# Output of a DFT surrogate for known or invented materials

formula; space group; system; method; remark; transition level above valence band (+1/0) [eV]
MgCdSe2; R3m; interstitial Se; ML-r2SCAN+rVV10 with HSE06 band edges; further charges may be stable; 0.42
cubic CaO; Fm-3m; H-on-O substitution (H(O)); ML-DD-RSH-CAM; further charges may be stable; 5.68
tetragonal Sr2TiO4; I4/mmm; La-on-Sr substitution (La(Sr)); ML-HSE; further charges may be stable; 3.52
tetragonal Bi2O2S; I4/mmm; vacant O site (Va(O)); ML-r2SCAN with HSE06 band edges; further charges may be stable; 1.47
monoclinic Ag2Al2Te3S; C2; Si-on-Al substitution (Si(Al)); ML-HSE; further charges may be stable; 1.65
CdZnS2; Pmn21; S on Zn's site; ML-HSE; further charges may be stable; 0.62
rhombohedral GaMo4S8; R3m; Mo self-interstitial (Mo(i)); ML-HSE; further charges may be stable; 0.97
monoclinic ScGa7N8; Cm; Ba-on-Sc substitution (Ba(Sc)); ML-HSE; further charges may be stable; 0.83
SiC; P63mc; Se on Si's site; ML-HSE; further charges may be stable; 2.05
orthorhombic GdNO4; Cmcm; I-on-O substitution (I(O)); ML-r2SCAN with HSE06 band edges; further charges may be stable; 2.73
orthorhombic WMoS4; Cmm2; F-on-S substitution (F(S)); ML-r2SCAN+rVV10 with HSE06 band edges; further charges may be stable; 0.65
double perovskite Ba2TmNbO6; -; S-on-O substitution (S(O)); ML-r2SCAN with HSE06 band edges; "further charges may be stable; 4f levels left out"; 1.36
P3-NaVS2; -; S-on-vanadium antisite (S(V)); ML-r2SCAN+rVV10 with HSE06 band edges; further charges may be stable; 0.46
tetragonal Sr2OTe; P4/nmm; In-on-Te substitution (In(Te)); ML-DD-RSH-CAM; further charges may be stable; 1.65
GdTaO4; C2/c; W on Ta's site; ML-r2SCAN with HSE06 band edges; further charges may be stable; 3.88
ε-In2S3; -; Cu-on-In substitution (Cu(In)); ML-r2SCAN with HSE06 band edges; further charges may be stable; 0.53